Calculated results with some random noise added

{"formula": "monoclinic HfO2", "case": "nearest-neighbour configuration of C on the O sublattice and Mg at a site normally held by Hf", "xc": "approximate HSE06", "fixed-charge binding energy for C_O(+2) + Mg_Hf(-2) → C_O–Mg_Hf(0) [eV]": 2.17}
{"formula": "HfZrO4", "sg": "Pc", "case": "N on the O site paired with Y replacing a Hf atom, an ordered alloy", "xc": "approximate HSE06", "remark": "the host may rearrange around N_O–Y_Hf(+4); N_O–Y_Hf(+4) may not be converged", "transition level above valence band (+4/+3) [eV]": 1.15}